# Learned estimates of DFT results for materials that may not exist

SmNiPb (space group P63/mmc)
functional: ML-r2SCAN
formation energy: -0.43 eV/atom

P-3m1 La2O3(0001) on R-3m RbHoSe2(10-14)
functional: ML-r2SCAN+rVV10 with HSE06 band edges
remark: 4f levels left out
band offset VBM(La2O3) − VBM(RbHoSe2): -1.86 eV

orthorhombic Sr2RuSi3 (strontium ruthenium silicide) (space group Fmmm), (012) face
functional: ML-r2SCAN
work function Φ: 3.39 eV

amorphous SiO2/HfO2 gate stack with 50% La–50% Na oxide dipole layer
functional: ML-r2SCAN
remark: a learned potential made the glass; this method failed a lab check; the HfO2 is largely crystalline
shift in threshold voltage: -1.200 V

rhombohedral In3CrO6 (indium chromium oxide) (space group R-3)
functional: ML-r2SCAN+U
estimated energy band gap: 1.75 eV

AlAs1−xPx (x = 0.0625)/AlAs1−xPx (x = 0.75), coherently strained to (001)-oriented GaAs
functional: ML-HSE06+SOC
remark: this method failed a lab check
band offset VBM(AlAs0.9375P0.0625) − VBM(AlAs0.25P0.75): 0.22 eV

trigonal La5TeAs4 (space group P3m1)
functional: ML-r2SCAN
remark: without LO-TO splitting
ω_max(Γ): 180 cm^-1

orthorhombic C12H14AuN4O4 (space group Fdd2)
functional: ML-r2SCAN+rVV10
effective mass of holes: 12.4 m0

ML Bi2Te3 on a Co(10-10) electrode
functional: ML-r2SCAN+rVV10
rigid work of separation: 2.18 J/m²

orthorhombic intermetallic Y4Ni7IrRh4 (space group P2_12_12)
functional: ML-r2SCAN
shear modulus μ: 61 GPa

triclinic Zn3PtO5 (zinc platinum oxide) (space group P-1), (132) face
functional: ML-r2SCAN
valence band maximum below the vacuum level: 5.62 eV

amorphous (SiO2)0.936(Sc2O3)0.064
functional: an ML model of a learned potential
volumetric mass density: 2.29 g/cc

monoclinic Si2O3Se (space group Cm)
functional: ML-r2SCAN+rVV10
estimated energy band gap: 4.44 eV

rhombohedral intermetallic Ta2Mo4ZnSn (space group R-3m)
functional: ML-HSE06
estimated energy band gap: 0.00 eV

amorphous In15Ga11Te74
functional: ML-r2SCAN+rVV10
remark: a learned potential made the glass
formation energy per atom (E_form): -0.16 eV/atom

rhombohedral YBi3O6 (yttrium bismuth oxide) (space group R-3)
functional: ML-r2SCAN
effective mass of holes: 2.76 m0

AlSi/amorphous ZrO2 interface, interfacial oxygen 7 nm⁻²
functional: ML-r2SCAN
remark: a learned potential made the glass
unrelaxed work of adhesion: 3.44 J/m²

Ca2NiPd3 (space group R-3m), (0001) surface
functional: ML-r2SCAN
H adsorption energy (r2SCAN): -0.80 eV

amorphous Si0.74B0.26O0.896N0.649
functional: ML-r2SCAN+rVV10
remark: a learned potential made the glass
volumetric mass density: 2.44 g/cc

In0.3125Ga0.6875P/AlP on GaAs(001)
functional: ML-HSE06+SOC
remark: this method failed a lab check
band offset VBM(In0.3125Ga0.6875P) − VBM(AlP): 0.48 eV

rhombohedral LiSnO2 (lithium tin oxide) (space group R3m), oxygen vacancy
functional: ML-HSE06
remark: further charges may be stable
(0/-) acceptor level above the valence band: 2.46 eV

Sr(BrO3)2 (space group Cc)
functional: ML-r2SCAN
estimated energy band gap: 4.82 eV

ScTiV3CoB6C3 (space group P-6m2)
functional: ML-PBEsol
shear modulus μ: 200 GPa

monoclinic YMoN3 (yttrium molybdenum nitride) (space group C2/c)
functional: ML-HSE06
high-frequency dielectric constant: 6.48